Rough figures, taken from calculations and perturbed at random.

Approximate hybrid DFT (HSE06) puts the E(5+/3+) - E_VBM for S on O's site next to Y on Hf's site in monoclinic HfO2 (P21/c) (remark: the host may rearrange around S_O–Y_Hf(+5); S_O–Y_Hf(+5) may not be converged; a level of S_O–Y_Hf may be missing) at 1.62 eV.
For F on O's site next to F on O's site in cubic Y2O3 (Ia-3), approximate PBE0 gives the E(2+/0) - E_VBM as about 5.08 eV.
Evaluating the E(2+/0) - E_VBM for the complex formed by a F-on-O substitution and a F-on-O substitution in bromellite (beryllium oxide) with approximate hybrid DFT (HSE06) gives about 6.42 eV.
If approximate hybrid DFT (HSE06) is used for the complex formed by a Sr-on-Hf substitution and the Cu interstitial in monoclinic hafnia (remark: the host may rearrange around Sr_Hf–Cu_i(-3)), the resulting E(1-/3-) - E_VBM is about 4.61 eV.
We consider Ti on Al's site next to Zr on Al's site in α-Al2O3 (R-3c), for which the approximate DFT (r2SCAN) E(1-/2-) - E_VBM is about 7.20 eV.
